These calculated values have been blurred a little, so none is exact

approximate hybrid DFT (HSE06) gives calcium on the hafnium site neighboring calcium on the hafnium site in monoclinic HfO2 [P2_1/c, monoclinic] (remark: the host may rearrange around Ca_Hf–Ca_Hf(-2); the host may rearrange around Ca_Hf(0)) a binding energy of the complex for Ca_Hf²⁻ + Ca_Hf⁰ -> (Ca_Hf–Ca_Hf)²⁻ (positive if bound) of 0.87 eV.